Formula  Symmetry  Method  Result
cubic Zn<sub>2</sub>Ni<sub>6</sub>B  Fm-3m, #225  ML-r2SCAN  Debye temperature 418 K
orthorhombic Se<sub>7</sub>Ir<sub>2</sub>Co<sub>2</sub>  Imm2, #44  ML-r2SCAN  resistivity times mean free path along best axis 33.0 ×10⁻¹⁶ Ω m²